* β-(InxGa1−x)2O3 (x = 0.25)/β-Al1.25In0.5Ga0.25O3 heterostructure (substrate: β-Al0.75Ga1.25O3(−201)): an ML model of a dielectric-dependent hybrid with spin–orbit coupling (remark: this method failed a lab check) electron barrier from the first layer into the second 0.79 eV
* LaAlO3/LaInxY1−xO3 (x = 0.25) heterostructure (substrate: SrTiO3(001)): an ML model of a dielectric-dependent hybrid with spin–orbit coupling (remark: this method failed a lab check) electron barrier from the first layer into the second 0.98 eV
* LaxY1−xInO3 (x = 0.5)/NaTaO3 heterostructure (substrate: SrTiO3(001)): an ML model of a dielectric-dependent hybrid with spin–orbit coupling (remark: this method failed a lab check) electron barrier from the first layer into the second -1.05 eV
* β-AlInxGa1−xO3 (x = 0.25)/β-AlInO3 heterostructure (substrate: β-Al0.25Ga1.75O3(010)): an ML model of a dielectric-dependent hybrid with spin–orbit coupling (remark: this method failed a lab check) electron barrier from the first layer into the second -0.65 eV
* Ca0.5Pb0.5HfO3/AgTaO3 on Ca0.5Pb0.5HfO3(001): an ML model of a dielectric-dependent hybrid with spin–orbit coupling (remark: this method failed a lab check) electron barrier from the first layer into the second -1.60 eV
* AgNbO3/BiAlO3 on Ba0.5Pb0.5TiO3(001): an ML model of a dielectric-dependent hybrid with spin–orbit coupling (remark: this method failed a lab check) electron barrier from the first layer into the second 0.31 eV
* KxNa1−xTaO3 (x = 0.5)/CaHfO3 heterostructure (substrate: Ba0.5Ca0.5TiO3(001)): an ML model of a dielectric-dependent hybrid with spin–orbit coupling (remark: this method failed a lab check) electron barrier from the first layer into the second 2.65 eV
* KTaO3/AgNbO3 on SrHf0.5Ge0.5O3(001): an ML model of a dielectric-dependent hybrid with spin–orbit coupling (remark: this method failed a lab check) electron barrier from the first layer into the second -0.63 eV